Compound & Symmetry & Functional & ε″ (interband, 3 eV) \\
\hline
hexagonal Sb$_{2}$Cu$_{3}$ & #187 & ML-DFT (r2SCAN) & 11.0 \\
tetragonal CaYPd$_{5}$As$_{2}$ & #123 & ML-DFT (r2SCAN) & 9.3 \\
cubic LiInGe & #216 & ML-DFT (r2SCAN) & 22.2 \\
monoclinic BaMgP$_{2}$ & #8 & ML-DFT (r2SCAN) & 6.17 \\